CuB₂O₄ (copper(II) metaborate) (P6₃, hexagonal) | ML-r²SCAN+U | mean electron mass: 17.2 m_e